amorphous Pb86Ti14 oxide by ML-r2SCAN with HSE06's shift (remark: a learned potential made the glass; this method failed a lab check) -> estimated optical band gap (Tauc) 2.81 eV
Mg<sub>3</sub>Al<sub>14</sub>O<sub>24</sub> (Cm, No. 8), point defect Cl<sub>O</sub> by ML-HSE06 (remark: further charges may be stable) -> (0/-) level relative to the valence band maximum 6.26 eV